Estimates for ideal, clean interfaces

1. Al<sub>3</sub>Sc (111)/scheelite-type PbWO<sub>4</sub> (001) interface: ML-predicted r2SCAN+rVV10 (remark: this method failed a lab check: a work of adhesion's change between two substrates) interfacial cleavage energy 1.09 J/m²
2. SrZn<sub>2</sub>P<sub>2</sub> (10-11) [P-3m1] covered by ZrGe (110) [Pnma]: ML-predicted r2SCAN+rVV10 (remark: this method failed a lab check: work of separation) work of separation (WoS) 0.95 J/m²
3. Rh (111) [Fm-3m] covered by YSb (100) [Fm-3m]: ML-predicted r2SCAN+rVV10 work of separation (WoS) 2.74 J/m²
4. MgTe (11-20) [P6<sub>3</sub>mc] covered by Pt (111) [Fm-3m]: ML-predicted r2SCAN+rVV10 (remark: this method failed a lab check: work of separation) work of separation (WoS) 1.73 J/m²
5. Pm-3m TbHg(110) on Pnma Rb2ZnCl4(010): ML-predicted r2SCAN+rVV10 (remark: this method failed a lab check: work of separation) work of separation (WoS) 0.69 J/m²
6. Ru(0001) on TaN-ended Ta2N(−12−11) (ε-Fe2N structure): ML-predicted r2SCAN+rVV10 (remark: this method has passed no lab check, and failed one on pairs that react) interfacial cleavage energy 5.04 J/m²
7. Ta<sub>2</sub>Ni (110) [I4/mcm] covered by MgCu<sub>2</sub> (111) [Fd-3m]: ML-predicted r2SCAN+rVV10 work of separation (WoS) 4.42 J/m²
8. ErAuSn (110) [F-43m] covered by TiNb<sub>3</sub>O<sub>6</sub> (10-11) [R-3]: ML-predicted r2SCAN+rVV10 work of separation (WoS) 1.66 J/m²
9. V (110) [Im-3m] covered by NbN (10-10) [P-6m2]: ML-predicted r2SCAN+rVV10 work of separation (WoS) 4.98 J/m²
10. TiAl (101)/W5Si3-type W<sub>5</sub>Si<sub>3</sub> (101) interface: ML-predicted r2SCAN+rVV10 (remark: this method has passed no lab check, and failed one on pairs that react) interfacial cleavage energy 4.03 J/m²
11. Im-3m Na(110) on Cmcm SrSn(001): ML-predicted r2SCAN+rVV10 work of separation (WoS) 0.72 J/m²
12. P42/mnm CrO2(110) on I4/m Ba2CaWO6(001): ML-predicted r2SCAN+rVV10 (remark: this method failed a lab check: work of separation) work of separation (WoS) 1.78 J/m²
13. Cmcm BaPd(010) on Pm-3m CuAu3(100): ML-predicted r2SCAN+rVV10 work of separation (WoS) 1.94 J/m²
14. Fe (110)/V-terminated A15-type V<sub>3</sub>Si (001) interface: ML-predicted r2SCAN+rVV10 (remark: this method has passed no lab check, and failed one on pairs that react) interfacial cleavage energy 4.94 J/m²
15. SiO<sub>2</sub> (001) [I-42d] covered by BaSe (100) [Fm-3m]: ML-predicted r2SCAN+rVV10 work of separation (WoS) 1.98 J/m²
16. DyH<sub>2</sub> (110) [Fm-3m] covered by Y<sub>3</sub>Ge<sub>5</sub> (010) [Fdd2]: ML-predicted r2SCAN+rVV10 work of separation (WoS) 1.43 J/m²
17. VB<sub>2</sub> (10-12) [P6/mmm] covered by NbSe<sub>2</sub> (0001) [P6<sub>3</sub>/mmc]: ML-predicted r2SCAN+rVV10 work of separation (WoS) 1.81 J/m²
18. R-3 BaSnF6(11-20) on Fm-3m NaCl(110): ML-predicted r2SCAN+rVV10 work of separation (WoS) 0.34 J/m²
19. KI (100) [Fm-3m] covered by GeSb<sub>2</sub>Te<sub>4</sub> (0001) [R-3m]: ML-predicted r2SCAN+rVV10 work of separation (WoS) 0.21 J/m²
20. ZrGeTe<sub>4</sub> (010) [Cmc2<sub>1</sub>] covered by Ir (110) [Fm-3m]: ML-predicted r2SCAN+rVV10 (remark: this method failed a lab check: work of separation) work of separation (WoS) 2.34 J/m²
21. MoB<sub>2</sub> (10-14) [R-3m] covered by Sc<sub>5</sub>Ge<sub>3</sub> (10-10) [P6<sub>3</sub>/mcm]: ML-predicted r2SCAN+rVV10 work of separation (WoS) 3.56 J/m²
22. ScAl<sub>3</sub>N<sub>4</sub> (010) [Cm] [wurtzite (11-20)] covered by Sb (0001) [R-3m]: ML-predicted r2SCAN+rVV10 (remark: this method failed a lab check: work of separation) work of separation (WoS) 0.52 J/m²
23. Nb<sub>2</sub>C (201) [Pnma] covered by BaAg<sub>2</sub> (011) [Imma]: ML-predicted r2SCAN+rVV10 work of separation (WoS) 1.91 J/m²
24. ScPtSb (110) [F-43m] covered by CsICl<sub>2</sub> (10-11) [R-3m]: ML-predicted r2SCAN+rVV10 work of separation (WoS) 1.72 J/m²